Estimates, from a fitted model

# ML-estimated lattice constant c [nm]; ML-estimated Vickers hardness [GPa]; ML-estimated atomic volume [Å³]; ML-estimated total thermal conductivity [W/(cm K)]
Rb3Bi2Cl9 [P-3m1, #164]: 1.05, 0.57, 32, 0.00385